Machine-learning estimates for real and hypothetical materials

formula; method; interface energy E_int [J/m^2]
Ta2Se on diamond(110); ML-r2SCAN; 3.71
ScH2 on Si(110); ML-r2SCAN; 0.74
PtSn on 6H-SiC(000-1); ML-r2SCAN; 1.33
FeAs on CdS(000-1); ML-r2SCAN; 1.06
Nb3Pt on c-BN(001); ML-r2SCAN; 3.43
Ag3Sb on AlN(000-1); ML-r2SCAN; 1.85
Pt3Te4 on AlAs(110); ML-r2SCAN; 0.48
Ba on InP(110); ML-r2SCAN; -2.20
Ca on Ga2AsP(110); ML-r2SCAN; -2.83
NbSn2 on diamond(111); ML-r2SCAN; 3.55
YB2 on CdS(10-10); ML-r2SCAN; -0.46
RhO2 on InAlAs2(001); ML-r2SCAN; -4.57
Pt on N-terminated diamond(001); ML-r2SCAN; 4.17
YAu on InGaP2(001); ML-r2SCAN; -0.73
α-FeSi2 on BAs(001); ML-r2SCAN; 1.67
Pd3B on InAlP2(110); ML-r2SCAN; 0.21